{"formula": "Bi6Sn3AuOs8Ta9", "sg": "P31m", "xc": "ML-DFT (r2SCAN)", "formation energy from the elements [eV/atom]": -0.12}
{"formula": "Tb3CuSiS7", "sg": "P63", "xc": "ML-r2SCAN+rVV10", "formation energy from the elements [eV/atom]": -1.84}
{"formula": "TiZr2Hf2C3Te2", "sg": "C2/m", "xc": "ML-DFT (r2SCAN)", "formation energy from the elements [eV/atom]": -0.99}
{"formula": "HgPdTe", "sg": "Cmmm", "xc": "ML-DFT (r2SCAN)", "formation energy from the elements [eV/atom]": -0.23}
{"formula": "BiSr2Fr2Sb", "sg": "P4mm", "xc": "ML-r2SCAN+rVV10", "formation energy from the elements [eV/atom]": -0.91}
{"formula": "V2Ti2TlKO10", "sg": "Pna2_1", "xc": "ML-r2SCAN+U", "formation energy from the elements [eV/atom]": -2.62}
{"formula": "Pt2InSc3Zr2", "sg": "P6/mmm", "xc": "ML-DFT (r2SCAN)", "formation energy from the elements [eV/atom]": -0.82}
{"formula": "Be3MgO4", "sg": "P-43m", "xc": "ML-hybrid DFT (HSE06)", "formation energy from the elements [eV/atom]": -2.70}